Surrogate-model predictions

Within ML-predicted r²SCAN+rVV10, F-43m GaAs(110) on R-3m Ba<sub>3</sub>V<sub>2</sub>O<sub>8</sub>(0001) is found to have a work per unit area to separate the interface into two free surfaces of 0.34 J m-2.

Within ML-predicted r²SCAN+rVV10, Fm-3m HgPo(100) on P4/mmm FePt(001) is found to have a work per unit area to separate the interface into two free surfaces of 2.81 J m-2.

Within ML-predicted r²SCAN+rVV10, P6<sub>3</sub>/mmc Ru(0001) on Fm-3m BaS(100) (remark: this method failed a lab check: work of separation) is found to have a work per unit area to separate the interface into two free surfaces of 1.18 J m-2.

P6<sub>3</sub>/mmc Mg(10-10) on Pnma PtGe(101) was studied in ML-predicted r²SCAN+rVV10, where its work per unit area to separate the interface into two free surfaces equals 2.46 J m-2.